Estimates, from a fitted model

Columns: ML-estimated bandgap [eV]; ML-estimated Debye temperature [K]; ML-estimated Young modulus [gigapascals]
TbH4Cl3O11, 6.90 287 31.4
Al0.68In0.32As0.5P0.5, 2.18 361 100
Re3S6.3Se0.7Cl7, 1.48 175 29.4
WLi3ClO4, 5.19 329 58
Li12Ge3Si4, 0.86 477 76
Ba0.96Ga0.04O, 4.12 281 92
NiLa1.6Ga0.4S4, 1.33 297 87
TlBa0.8Zn0.2AsS3, 2.31 175 31.7